Task: estimate the ML-r2SCAN meta-GGA result for Ag2CdPbS4 (silver cadmium lead sulfide) (Pna21) (remark: without LO-TO splitting).
Answer: highest Γ-point phonon frequency 316 1/cm

Q: What does ML-r2SCAN with HSE06's shift give for a-Ta2O5–SiO2–HfO2 (34.2 mol% Ta2O5, 37.6 mol% SiO2, 28.2 mol% HfO2) (remark: a learned potential made the glass; this method failed a lab check)?
A: The predicted Tauc band gap is 4.97 eV.

Task: estimate the ML-DD-RSH-CAM result for N on S's site in Ag2ZnSiS4 (Pmn21) (remark: further charges may be stable).
Answer: trap level Et − Ev (0/-1) 0.95 eV

Q: What does ML-r2SCANh give for Y8HgSc18N27 (yttrium mercury scandium nitride) (P4/mmm)?
A: The E_f is -1.94 eV/atom.

Q: What does ML-HSE06+SOC give for the junction between In0.25Ga0.75As0.125Sb0.875 and MgS0.125Se0.4375Te0.4375, coherently strained to (001)-oriented AlSb (remark: this method failed a lab check)?
A: The Ec(MgS0.125Se0.4375Te0.4375) - Ec(In0.25Ga0.75As0.125Sb0.875) is 0.83 eV.

Task: estimate the ML-r2SCAN+rVV10 result for orthorhombic Sr3P4(110) on top of β-ThCl4(001) (remark: this method failed a lab check).
Answer: work of interfacial separation 0.66 J/m²

Task: estimate the ML-r2SCAN meta-GGA result for a-Al0.39Si0.39La0.22O1.21N0.32 (remark: a learned potential made the glass).
Answer: E_form -2.77 eV/atom

Task: estimate the ML-HSE06 hybrid DFT result for the (110) surface of P2CaSi4 (Fdd2) (from the bulk band edges).
Answer: IP 4.83 eV

Q: What does ML-r2SCAN meta-GGA give for a-Al2O3–SiO2–Y2O3 (56.1 mol% Al2O3, 37.4 mol% SiO2, 6.5 mol% Y2O3) (remark: a learned potential made the glass)?
A: The zero-frequency dielectric constant is 8.1.

Task: estimate the ML-r2SCAN+rVV10 result for Ir(111) on Sr2TiO4(001) (K2NiF4 structure) (remark: this method failed a lab check).
Answer: work of separation (WoS) 1.04 J/m²

Q: What does ML-r2SCAN+rVV10 with HSE06 band edges give for L10 MnPt(001) on a cubic CaS(100) substrate (remark: this method failed a lab check)?
A: The n-type Schottky barrier is 0.93 eV.

Q: What does ML-r2SCAN meta-GGA give for a Vac(O)⁰ center in Sr4ScO5 (strontium scandium oxide) (I4/m) (O-rich)?
A: The defect formation enthalpy ΔHf is 6.75 eV.